Surrogate-model predictions

Q: What does ML-estimated r2SCAN+rVV10 give for δ-NbN(100)/cubic Cu3Au(110)?
A: The work of separation is 1.99 J/m^2.

Q: What does ML-estimated r2SCAN+rVV10 give for Pm-3m PrMg(100) on Fd-3m HfMo2(111)?
A: The work of separation is 3.34 J/m^2.